Properties predicted by machine learning for possibly hypothetical materials (not simulated directly).

Calculations on CuCd3AlTe5 (space group P1) with ML-r2SCAN+rVV10 yield a predicted band gap of 1.16 eV.
With ML-r2SCAN+rVV10, we obtain for bilayer CdAs2O4 (remark: this method failed a lab check) an interfacial work of separation of 0.344 J m-2.